crystal  symmetry  case  theory  remark  result
glassy Si0.67Al0.33O1.289N0.364  -  -  ML-r²SCAN  a learned potential made the glass  static relative permittivity εr 6.12
In0.4375Ga0.5625As0.0625P0.9375/AlP on GaAs(001)  -  -  ML-HSE06 + SOC  this method failed a lab check  conduction band step from the first layer to the second layer -0.46 eV
ScRu/GaSb(100) Schottky contact  -  -  ML-r²SCAN  -  interfacial energy per unit area (γ_int) -0.31 J/m²
SrMnF6  P-1  -  ML-r²SCAN  -  predicted bandgap energy 3.12 eV
SrGe2O5 (110) surface  P-1  -  ML-r²SCAN  -  valence band maximum below the vacuum level 6.65 eV
Hf3Cu2Au (110) surface  P4mm  -  ML-RPBE  -  RPBE ΔE_ads(*O) -2.54 eV
LiGdCu2F8 (103) surface  I222  from the bulk band edges  ML-HSE  -  valence band maximum below the vacuum level 9.36 eV
BaCaGaGeN  P-1  -  ML-r²SCAN  without LO-TO splitting  maximum zone-center phonon frequency (no LO-TO splitting) 619 cm-1
junction between AlxGa1−xSb (x = 0.75) and In0.6875Ga0.3125As0.125Sb0.875, strained to InAs0.625Sb0.375 (001)  -  -  ML-HSE06 + SOC  this method failed a lab check  conduction band step from the first layer to the second layer -0.84 eV
C16H12N2OS (01-2) surface  P-1  -  an ML model of the study of adsorption in HSE06 (starting from r2SCAN's structures)  -  H adsorption energy (HSE06) 0.35 eV
glassy W87B10N3  -  -  ML-r²SCAN  a learned potential made the glass  formation energy per atom 0.29 eV/atom
BaNd2O4  Fd-3m  O interstitial, optimal growth conditions for forming the defect  ML-r2SCAN with HSE06 band edges  further charges may be stable  formation energy ΔEf with the Fermi level at the center of the bandgap 1.01 eV
Ag2CdSiTe4  I-42m  Sm on the Cd site, optimal growth conditions for forming the defect  ML-r2SCAN+rVV10 with HSE06 band edges  further charges may be stable  formation energy ΔEf with the Fermi level at the center of the bandgap 1.63 eV
HoBi3Ti4O14  C2/c  -  ML-HSE  4f levels left out  predicted bandgap energy 3.90 eV
Hf5Sc28B7Te24  R-3m  (01-18) surface  ML-r²SCAN  -  workfunction 3.58 eV
P21/c NdSe2(100) on Amm2 BaTiO3(010)  -  -  ML-r2SCAN+rVV10  this method failed a lab check  ideal work of separation 1.05 J/m²